Neural-network predictions for real and hypothetical materials (not calculations)

* SrAlSiO4(OH) (P212121): ML-r2SCAN mh* 4.7 m_0
* Co61B25P14 amorphous alloy: ML-r2SCAN (remark: a learned potential made the glass; the modulus is about 15% above a fully relaxed glass's) modulus of elasticity 194 GPa
* BaCaTi2O6(112) surface (P4/mmm, No. 123): ML-r2SCAN ionization potential 6.18 eV
* Ba7Te4As4S19(102) surface (P21, No. 4), from the bulk band edges: ML-r2SCAN+rVV10 ionization potential 5.00 eV
* Bi2Ge2Se5(0001) surface (P-3m1, No. 164): ML-r2SCAN+rVV10 ionization potential 5.66 eV
* Zn2WRu2O8 (Cmc21, No. 36): ML-HSE06 predicted bandgap 1.54 eV
* InGaAs2(001)–MoPt2Si3 interface: ML-r2SCAN interface energy per unit area 0.84 J/m^2
* YMgZnNbN4 (P31, No. 144): ML-HSE06 predicted bandgap 3.38 eV